Approximate values: calculated results with some random noise added.

According to approximate HSE, the pairing energy (positive = bound) for n-type limit, E<sub>F</sub> = E<sub>c</sub> for the Lu–W complex (Lu<sub>Hf</sub>–W<sub>Hf</sub>) in monoclinic hafnium oxide (remark: some electrons of W_Hf(-3) may be the host's own) equals about -0.38 eV.
System: the Ga–Ga complex (Ga<sub>Cd</sub>–Ga<sub>Cd</sub>) in zinc-blende cadmium telluride; functional: approximate HSE; pairing energy (positive = bound) for neutral defects: about -0.25 eV.
Approximate r²SCAN predicts the lowest total energy found for defects 4.81 Å apart minus that of the nearest pair in the -3 charge state for F on O's site next to a vacancy of Hf in HfZrO4 (Pc, an ordered alloy) (remark: F_O–v_Hf can rearrange into a lower defect) to be about 0.57 eV.
Checked the approximate HSE metastable transition level ε(+/0) measured down from the CBM for the Hf–P complex (Hf<sub>Si</sub>–P<sub>Si</sub>) in alpha-quartz silica and got about 1.15 eV.
The approximate r²SCAN functional places the work of adhesion W<sub>ad</sub> for rigid separation for a crystalline W<sub>3</sub>ZrC<sub>4</sub> gate electrode on a-HfO<sub>2</sub>, interfacial oxygen 2 nm⁻² (remark: a learned potential made the glass) at about 3.8 J m⁻².
For reference, the approximate r²SCAN (VASP, relaxed) electron injection barrier shift for wide model 1 of the a-Ti<sub>0.50</sub>(Si,Ge)0.50/Si<sub>0.5</sub>Ge<sub>0.5</sub> interface with S_Ge in plane 3 (site 6, first shell of 1 Ge and 3 Si) is -0.31 eV.
Method: approximate HSE; property: pairing energy (positive = bound) for n-type limit, E<sub>F</sub> = E<sub>c</sub>; structure: Be on Ga's site next to F on O's site in β-Ga2O3 (C2/m); value: 1.12 eV.
The approximate PBE0 value of the pairing energy (positive = bound) for (Be<sub>Al</sub>-Ge<sub>Al</sub>)<sup>0</sup> formed from Be<sub>Al</sub><sup>-</sup> + Ge<sub>Al</sub><sup>+</sup> for the Be–Ge complex (Be<sub>Al</sub>–Ge<sub>Al</sub>) in wurtzite aluminum nitride is about 0.97 eV.
The ΔE<sub>v</sub> (HfS<sub>2</sub> relative to PbBi<sub>2</sub>Te<sub>4</sub>) obtained with approximate r²SCAN+rVV10 with HSE06 band edges for 1L-PbBi<sub>2</sub>Te<sub>4</sub>/1L-HfS<sub>2</sub> (remark: this method failed a lab check: barrier for holes) is about -0.9 eV.
